Predictions of a model fitted to DFT for known or invented materials

1. amorphous Si89B11 oxynitride with 37% N: ML-r²SCAN+rVV10 (remark: a learned potential made the glass) formation energy -2.11 eV atom⁻¹
2. amorphous C47Mg26Mo27: ML-r²SCAN (remark: a learned potential made the glass) formation energy 0.20 eV atom⁻¹
3. amorphous Al62B38 oxynitride with 42% N: ML-r²SCAN+rVV10 (remark: a learned potential made the glass) formation energy -2.15 eV atom⁻¹
4. amorphous Sb32Nb28S40: ML-r²SCAN+rVV10 (remark: a learned potential made the glass) formation energy -0.50 eV atom⁻¹
5. amorphous Ta0.56Sc0.44O1.766N0.196: ML-r²SCAN+rVV10 (remark: a learned potential made the glass) formation energy -3.18 eV atom⁻¹
6. amorphous 39.9Al2O3–46.2SiO2–14ZrO2 (mol%): ML-r²SCAN+rVV10 (remark: a learned potential made the glass) formation energy -3.15 eV atom⁻¹
7. amorphous P0.38La0.38Hf0.24ON0.667: ML-r²SCAN+rVV10 (remark: a learned potential made the glass) formation energy -2.59 eV atom⁻¹
8. amorphous Ni65B30Si5: ML-r²SCAN (remark: a learned potential made the glass) formation energy -0.20 eV atom⁻¹
9. amorphous Ge20Sb33Te47: ML-r²SCAN+rVV10 (remark: a learned potential made the glass) formation energy 0.06 eV atom⁻¹
10. amorphous C36Al31N19H14 (ρ = 2.996 g/cm³): ML-r²SCAN+rVV10 (remark: a learned potential made the glass) formation energy -0.25 eV atom⁻¹
11. amorphous Fe49Al32Zr14C5: ML-r²SCAN (remark: a learned potential made the glass) formation energy -0.08 eV atom⁻¹
12. amorphous Hf77W23 oxide: ML-r²SCAN+rVV10 (remark: a learned potential made the glass) formation energy -3.28 eV atom⁻¹
13. amorphous Ti70Zn17In13 oxide: ML-r²SCAN+rVV10 (remark: a learned potential made the glass) formation energy -2.94 eV atom⁻¹
14. amorphous Ge15In21Ba64: ML-r²SCAN+rVV10 (remark: a learned potential made the glass) formation energy -0.35 eV atom⁻¹
15. amorphous Si0.93Ca0.07O0.611N0.879: ML-r²SCAN+rVV10 (remark: a learned potential made the glass) formation energy -1.79 eV atom⁻¹
16. amorphous 62.3Nb2O5–26.4Al2O3–11.3TiO2 (mol%): ML-r²SCAN+rVV10 (remark: a learned potential made the glass) formation energy -2.95 eV atom⁻¹